Estimates, from a fitted model

# ML-estimated volume per atom [Å³]; ML-estimated maximum zone-centre phonon frequency [cm⁻¹]; ML-estimated Debye temperature [K]; ML-estimated linear thermal expansivity [10⁻⁶/K]
K2ZnH6C2O9 10.76, 3400, 341, 27.0
Al2ZnHg4Se8 25.7, 380, 176, 7.4
Pd₅Ho₁₆Pt₁₀ intermetallic 21.2, 170, 212, 13.0
vanadium carbide V₃C 11.18, 650, 592, 7.5
strontium lanthanum niobium oxide Sr₂LaNbO₆ 14.84, 740, 399, 9.1
CdCeSSb 27.0, 260, 220, 12.7
B₆Cl₆Li (Pa3̄) 18.20, 1200, 279, 34.0
DyY₈In₂Ir₂ intermetallic 27.0, 190, 223, 11.7
RbFeC4O4 17.70, 2000, 293, 15.0
dysprosium ruthenium oxide Dy₃RuO₇ 12.69, 770, 423, 8.4
CoMoN2SeO7 14.26, 1300, 282, 16.7
TaSb1.4As0.6 21.0, 250, 336, 8.1
Sm5Sc3H 27.0, 470, 196, 12.6
BiAu 24.4, 120, 123, 16.1
Cs4Mo5H4S2O23 16.05, 1900, 226, 28.1
Cs₅Sb₃Si (P2₁/c) 43.9, 360, 106, 31.9
H₆NNdO₁₁Se₂ 11.57, 2600, 287, 24.0
CsCaAl2F9 13.88, 690, 405, 16.8
GeLi₂Se₃ 23.3, 400, 228, 13.0
Na₄Co₀.₈Cu₀.₂TeO₆ (P2/c) 11.80, 660, 424, 20.7
ErMgBe 20.1, 420, 317, 13.4
H₆MoN₃Na₅O₂ (P2₁/c) 12.07, 2600, 351, 25.1
MnAs2Ag4 18.30, 210, 178, 19.2
Ce₇Pd₄Sn₂ intermetallic (P2₁/c) 26.5, 180, 174, 13.1